Task: estimate the ML-RPBE result for the (301) surface plane of LaZn₂Al₂ (space group I4/mmm, no. 139).
Answer: E_vac − E_F 3.64 eV

Q: What does ML-r²SCAN+rVV10 give for aluminum silicon oxynitride glass (Al₀.₆₈Si₀.₃₂O₁.₅₁₅N₀.₀₉₇) (remark: a learned potential made the glass)?
A: The energy of formation is -2.97 eV/atom.

Q: What does ML-r²SCAN+rVV10 give for aluminum silicon oxynitride glass (Al₀.₈₃Si₀.₁₇O₁.₃₅₉N₀.₁₅₁) (remark: a learned potential made the glass)?
A: The gravimetric density is 3.05 g/cm3.

Q: What does ML-r²SCAN+rVV10 give for C₉H₁₄MoF₃O₃S (space group P1̄, no. 2)?
A: The effective mass of electrons is 17.3 m0.